α-Li<sub>3</sub>N(10-10)/tetragonal Sr<sub>4</sub>As<sub>2</sub>O(001) interface by ML-r2SCAN+rVV10 (remark: this method failed a lab check) -> work of separation 0.8 J/m2
Fm-3m Ni(100) on Pnma CaSc2O4(001) by ML-r2SCAN+rVV10 (remark: this method failed a lab check) -> work of separation 1.7 J/m2
trigonal Sc<sub>2</sub>C(01-11)/α-Bi<sub>2</sub>Ti<sub>4</sub>O<sub>11</sub>(201) interface by ML-r2SCAN+rVV10 (remark: this method failed a lab check) -> work of separation 3.0 J/m2
ferroelectric orthorhombic ZrO<sub>2</sub>(100)/tetragonal Ir<sub>3</sub>Si(001) interface by ML-r2SCAN+rVV10 (remark: this method failed a lab check) -> work of separation 2.2 J/m2
tetragonal SnO<sub>2</sub>(110)/trigonal SrMg<sub>2</sub>As<sub>2</sub>(0001) interface by ML-r2SCAN+rVV10 (remark: this method failed a lab check) -> work of separation 1.3 J/m2
P21/c ZrO2(110) on I4/mcm W5Si3(101), fit 3 by ML-r2SCAN+rVV10 (remark: this method failed a lab check) -> work of separation 2.1 J/m2
tetragonal ZnGeAs<sub>2</sub>(110)/trigonal SrZn<sub>2</sub>P<sub>2</sub>(0001) interface, coincidence cell 2 by ML-r2SCAN+rVV10 (remark: this method failed a lab check) -> work of separation 0.9 J/m2
bcc Nb(100)/monoclinic Zn<sub>3</sub>Mo<sub>2</sub>O<sub>9</sub>(101) interface by ML-r2SCAN+rVV10 (remark: this method failed a lab check) -> work of separation 2.8 J/m2
orthorhombic Ag<sub>3</sub>Sn(021)/hexagonal Hf(10-11) interface, coincidence cell 4 by ML-r2SCAN+rVV10 (remark: this method failed a lab check) -> work of separation 3.0 J/m2
P63/mmc Be(0001) on P4/mmm FePt(101) by ML-r2SCAN+rVV10 (remark: this method failed a lab check) -> work of separation 3.9 J/m2
tetragonal BaNb<sub>4</sub>O<sub>6</sub>(001)/cubic Si(110) interface by ML-r2SCAN+rVV10 (remark: this method failed a lab check) -> work of separation 1.3 J/m2
Fm-3m SrO(100) on P63/mmc Al5C3N(0001) by ML-r2SCAN+rVV10 (remark: this method failed a lab check) -> work of separation 0.9 J/m2
L-Mg<sub>2</sub>NF(001)/rhombohedral Bi<sub>2</sub>S<sub>3</sub>(0001) interface by ML-r2SCAN+rVV10 (remark: this method failed a lab check) -> work of separation 0.4 J/m2
trigonal TiS<sub>2</sub>(0001)/trigonal MgCl<sub>2</sub>(0001) interface by ML-r2SCAN+rVV10 (remark: this method failed a lab check) -> work of separation 0.2 J/m2
tetragonal Hf<sub>3</sub>Ge<sub>2</sub>(110)/ferroelectric orthorhombic HfO<sub>2</sub>(110) interface by ML-r2SCAN+rVV10 (remark: this method failed a lab check) -> work of separation 2.6 J/m2
cubic DyH<sub>2</sub>(110)/apatite Ca<sub>5</sub>P<sub>3</sub>O<sub>12</sub>F(11-20) interface by ML-r2SCAN+rVV10 (remark: this method failed a lab check) -> work of separation 1.0 J/m2
Pnma LaInO3(110) on P63/mmc Co(0001) by ML-r2SCAN+rVV10 (remark: this method failed a lab check) -> work of separation 1.9 J/m2
hexagonal MoC(11-20)/columbite MgNb<sub>2</sub>O<sub>6</sub>(010) interface by ML-r2SCAN+rVV10 (remark: this method failed a lab check) -> work of separation 1.9 J/m2
hexagonal Cr<sub>2</sub>AlC(0001)/orthorhombic Al<sub>2</sub>TiO<sub>5</sub>(011) interface by ML-r2SCAN+rVV10 (remark: this method failed a lab check) -> work of separation 1.9 J/m2
fcc Al(100)/rhombohedral B<sub>6</sub>As(01-12) interface by ML-r2SCAN+rVV10 (remark: this method failed a lab check) -> work of separation 2.6 J/m2
trigonal Co<sub>2</sub>AlSi<sub>2</sub>(11-20)/monoclinic ZnWO<sub>4</sub>(010) interface by ML-r2SCAN+rVV10 (remark: this method failed a lab check) -> work of separation 0.9 J/m2
trigonal Co<sub>2</sub>AlSi<sub>2</sub>(01-11)/hexagonal WC(11-20) interface by ML-r2SCAN+rVV10 (remark: this method failed a lab check) -> work of separation 3.9 J/m2
trigonal HfS<sub>2</sub>(0001)/trigonal SiO<sub>2</sub>(10-10) interface by ML-r2SCAN+rVV10 (remark: this method failed a lab check) -> work of separation 0.6 J/m2
orthorhombic Mo<sub>2</sub>C(010)/tetragonal Hf<sub>3</sub>Si<sub>2</sub>(110) interface by ML-r2SCAN+rVV10 (remark: this method failed a lab check) -> work of separation 4.9 J/m2
P63/mcm Ta5N6(0001) on Fm-3m Rb2Te(111) by ML-r2SCAN+rVV10 (remark: this method failed a lab check) -> work of separation 1.0 J/m2
C2/m CuAl(001) on F-43m BP(100) by ML-r2SCAN+rVV10 (remark: this method failed a lab check) -> work of separation 2.7 J/m2
rhombohedral ZnCO<sub>3</sub>(10-14)/rhombohedral GeSb<sub>2</sub>Te<sub>4</sub>(0001) interface by ML-r2SCAN+rVV10 (remark: this method failed a lab check) -> work of separation 0.3 J/m2
orthorhombic NaAlF<sub>4</sub>(010)/SiO<sub>2</sub>(001) [I-42d] interface by ML-r2SCAN+rVV10 (remark: this method failed a lab check) -> work of separation 1.0 J/m2
rhombohedral PrAlO<sub>3</sub>(01-12)/cubic BaSnO<sub>3</sub>(100) interface by ML-r2SCAN+rVV10 (remark: this method failed a lab check) -> work of separation 2.2 J/m2
Pnma PtGe(001) on Pca21 HfO2(100) by ML-r2SCAN+rVV10 (remark: this method failed a lab check) -> work of separation 0.9 J/m2
R-3m YOF(0001) on F-43m GaAs(111)B, fit 2 by ML-r2SCAN+rVV10 (remark: this method failed a lab check) -> work of separation 0.4 J/m2
hexagonal BeO(10-10)/rhombohedral CaSnF<sub>6</sub>(01-12) interface by ML-r2SCAN+rVV10 (remark: this method failed a lab check) -> work of separation 0.8 J/m2